These calculated values have been blurred a little, so none is exact.

The approximate r2SCAN meta-GGA number for the conduction band offset (Si0.75Ge0.25 less Si) of the Si₀.₇₅Ge₀.₂₅/Si(110) heterointerface (remark: the alloy is an ordered stand-in) is -0.01 eV.
With approximate r2SCAN meta-GGA, the conduction band offset (GaAs less Ge) for the GaAs/Ge(110) heterointerface is about 0.0 eV.
Question: For the Si₀.₅Ge₀.₅/Si(111) heterointerface (remark: the alloy is an ordered stand-in), what is the conduction band offset (Si0.5Ge0.5 less Si) in approximate HSE06 hybrid DFT? Answer: about 0.14 eV.
The conduction band offset (GaAs less Ge) obtained with approximate r2SCAN meta-GGA for the interface of GaAs on Ge(001) is about -0.1 eV.
Using approximate r2SCAN meta-GGA, we find that the conduction band offset (In0.5Al0.5P less In0.5Ga0.5P) for the interface between In₀.₅Al₀.₅P and the In₀.₅Ga₀.₅P(001) substrate is about 0.25 eV.
For the Si₀.₅Ge₀.₅/Ge(001) heterointerface (remark: the alloy is an ordered stand-in), the approximate r2SCAN meta-GGA conduction band offset (Si0.5Ge0.5 less Ge) is about -0.14 eV.
The predicted conduction band offset (In0.5Al0.5As less InP) for the interface of In0.5Al0.5As on InP(001), using approximate HSE06 hybrid DFT, is about 0.1 eV.
Here the conduction band offset (Ge less Si0.25Ge0.75) for the interface of Ge on Si0.25Ge0.75(001) (remark: the alloy is an ordered stand-in) is given by approximate r2SCAN meta-GGA as about 0.23 eV.
Using approximate HSE06 hybrid DFT, we find that the conduction band offset (In0.5Al0.5As less InP) for the interface between In₀.₅Al₀.₅As and the InP(001) substrate is 0.2 eV.
Result for the interface between In₀.₂₅Ga₀.₇₅N and the GaN(0001) substrate, approximate HSE06 hybrid DFT level, conduction band offset (In0.25Ga0.75N less GaN): -0.55 eV.
We report the approximate r2SCAN meta-GGA conduction band offset (Si0.75Ge0.25 less Si) for the interface of Si0.75Ge0.25 on Si(001) (remark: the alloy is an ordered stand-in) as -0.11 eV.
Turning to the interface of Al0.25Ga0.75As on GaAs(001), the approximate r2SCAN meta-GGA conduction band offset (Al0.25Ga0.75As less GaAs) amounts to 0.30 eV.
Method: approximate HSE06 hybrid DFT; property: conduction band offset (Ge less Si0.25Ge0.75); structure: the interface of Ge on Si0.25Ge0.75(001) (remark: the alloy is an ordered stand-in); value: about -0.1 eV.
For the interface of Si0.5Ge0.5 on Si(001) (remark: the alloy is an ordered stand-in), we find the approximate r2SCAN meta-GGA conduction band offset (Si0.5Ge0.5 less Si) to be about 0.1 eV.
Approximate r2SCAN meta-GGA conduction band offset (GaP less Si) for the GaP/Si(001) heterointerface: 0.36 eV.
